According to ML-r2SCAN+rVV10 with HSE06 band edges, the cubic ZnTe(100)/rhombohedral MgCN2(01-12) interface has a valence band lineup (film measured from the substrate) of 2.10 eV.
At the ML-r2SCAN and r2SCAN+rVV10 level, the strontium protactinium chloride Sr2PaCl8 in No. 12 shows a static k value of 7.7.
At the ML-HSE06 with spin–orbit coupling level, GaAs/Al0.3125Ga0.6875P on In0.0625Al0.9375P(110) (remark: this method failed a lab check) shows a valence band lineup (first layer measured from the second layer) of 0.88 eV.
According to ML-r2SCAN+rVV10 with HSE06 band edges, CuPd(110) deposited on HfSiO4(100) (zircon type) has an electron barrier height of 3.00 eV.